Li6PS5At in Cc, neutral V(S), S-rich by ML-r2SCAN => change in total magnetic moment 0.0 μ_B